Machine-learning estimates, not calculations

Pd(111) coating on Fe2P-structured Pd$_2$Si(10−11) | ML-r²SCAN+rVV10 (remark: this method has passed no lab check, and failed one on pairs that react) | interfacial cleavage energy: 3.29 J/m2
Pm-3m CoAl(100) on I-43m Li3NbO4(100) | ML-r²SCAN+rVV10 (remark: this method failed a lab check: work of separation) | work of separation (WoS): 1.76 J/m2
bct In(001)/cubic BAs(100) | ML-r²SCAN+rVV10 (remark: this method failed a lab check: work of separation) | work of separation (WoS): 1.86 J/m2
Sr(001) coating on tugarinovite-structured MoO$_2$(100) | ML-r²SCAN+rVV10 (remark: this method has passed no lab check, and failed one on pairs that react) | interfacial cleavage energy: 1.96 J/m2